Predictions of a model fitted to DFT for materials that may not exist

ML-r²SCAN+rVV10 with HSE06 band edges run on S2 Zr1 (P-3m1), H_i defect (remark: further charges may be stable) finished: (+/0) CTL above the VBM = 1.67 eV
ML-HSE06 hybrid DFT run on F4 Mg1 Ra1 (Cmc2_1), V_F defect (remark: further charges may be stable) finished: (+/0) CTL above the VBM = 7.54 eV
ML-HSE06 hybrid DFT run on Al2 O5 Ti1 (Cmcm), Si_Al defect (remark: further charges may be stable) finished: (+/0) CTL above the VBM = 3.85 eV
ML-HSE06 hybrid DFT run on majindeite (Mg2Mo3O8), Al_Mg defect (remark: further charges may be stable) finished: (+/0) CTL above the VBM = 2.35 eV
ML-HSE06 hybrid DFT run on Ag1 Ga1 Se3 Sr1 (Cm), Na_Sr defect (remark: further charges may be stable) finished: (+/0) CTL above the VBM = 0.01 eV
ML-HSE06 hybrid DFT run on Al2 Mo1 O6 (P-31m), O_i defect (remark: further charges may be stable) finished: (+/0) CTL above the VBM = 1.13 eV
ML-HSE06 hybrid DFT run on Al3 N4 Sc1 (Cm), C_N defect (remark: further charges may be stable) finished: (+/0) CTL above the VBM = 0.94 eV
ML-HSE06 hybrid DFT run on Na2C2 (I41/acd), P on C's site (remark: further charges may be stable) finished: (+/0) CTL above the VBM = 2.64 eV
ML-r²SCAN+rVV10 with HSE06 band edges run on Ba2 Cd3 Te10 Zn5 (P1), Te_Cd defect (remark: further charges may be stable) finished: (+/0) CTL above the VBM = 0.38 eV
ML-r²SCAN with HSE06 band edges run on TlCl·H2O (Cmcm), interstitial Cl (remark: further charges may be stable) finished: (+/0) CTL above the VBM = 1.43 eV
ML-DD-RSH-CAM run on O3 Tb2 (Pnma), V_O defect (remark: further charges may be stable; 4f levels left out) finished: (+/0) CTL above the VBM = 4.68 eV
ML-HSE06 hybrid DFT run on Ge3 O4 (P4_2/mbc), F_O defect (remark: further charges may be stable) finished: (+/0) CTL above the VBM = 2.24 eV
ML-HSE06 hybrid DFT run on Ba3 O12 Sr1 W2 Zn2 (R3m), vanadium on the Zn site (remark: further charges may be stable) finished: (+/0) CTL above the VBM = 3.55 eV
ML-r²SCAN with HSE06 band edges run on Ba1 Ga1 N1 O1 (Pca2_1), V_Ga defect (remark: further charges may be stable) finished: (+/0) CTL above the VBM = 1.48 eV
ML-DD-RSH-CAM run on HgCdS2 (Pmn21), In on Cd's site (remark: further charges may be stable) finished: (+/0) CTL above the VBM = 1.60 eV
ML-r²SCAN with HSE06 band edges run on B5 Mg1 O11 Ta1 (P-31c), O_i defect (remark: further charges may be stable) finished: (+/0) CTL above the VBM = 1.25 eV
ML-r²SCAN with HSE06 band edges run on Hf3N4 (I-43d), Ta on Hf's site (remark: further charges may be stable) finished: (+/0) CTL above the VBM = 1.92 eV
ML-HSE06 hybrid DFT run on Cu1 P3 Si2 (Cc), Mg_Cu defect (remark: further charges may be stable) finished: (+/0) CTL above the VBM = 0.95 eV
ML-HSE06 hybrid DFT run on N3 Sc2 Y1 (P-3m1), Zn_Sc defect (remark: further charges may be stable) finished: (+/0) CTL above the VBM = 0.01 eV
ML-r²SCAN with HSE06 band edges run on Mg1 S4 Y2 (Fd-3m), Al_Mg defect (remark: further charges may be stable) finished: (+/0) CTL above the VBM = 2.81 eV
ML-r²SCAN+rVV10 with HSE06 band edges run on Al2 Bi1 Se4 (P4/nnc), As_Se defect (remark: further charges may be stable) finished: (+/0) CTL above the VBM = 0.60 eV
ML-r²SCAN with HSE06 band edges run on CuNbS3 (Pnma), interstitial H (remark: further charges may be stable) finished: (+/0) CTL above the VBM = 0.91 eV
ML-r²SCAN with HSE06 band edges run on CaSeO4 (I41/a), Co on Ca's site (remark: further charges may be stable) finished: (+/0) CTL above the VBM = 1.24 eV
ML-r²SCAN with HSE06 band edges run on Ca2Zn2ThSi3O12 (I41/acd), interstitial O (remark: further charges may be stable) finished: (+/0) CTL above the VBM = 0.98 eV